Estimated by a model fitted to DFT

ML-estimated r2SCAN+rVV10 predicts that tetragonal BaNb4O6(001) on monoclinic arsenic triselenide (010) (remark: this method failed a lab check: work of separation) has a work of separation per unit area of 0.72 J/m2.

ML-estimated r2SCAN+rVV10 predicts that hexagonal technetium(10-10) on cubic CoGa(110) has a work of separation per unit area of 3.98 J/m2.